amorphous 61MgO-26SiO₂-6.8La₂O₃-6.2Ta₂O₅ (mol%) was studied in an ML model of a learned potential, where its density ρ equals 4.3 g cm⁻³. amorphous Te₀.₈₁Al₀.₁₉O₁.₉₁ was studied in an ML model of a learned potential, where its density ρ equals 4.4 g cm⁻³. amorphous Ge₀.₁₇Se₀.₇₇S₀.₀₆ was studied in an ML model of a learned potential, where its density ρ equals 3.9 g cm⁻³. amorphous Si₀.₃₅Te₀.₄₈Se₀.₁₇ was studied in an ML model of a learned potential, where its density ρ equals 3.9 g cm⁻³.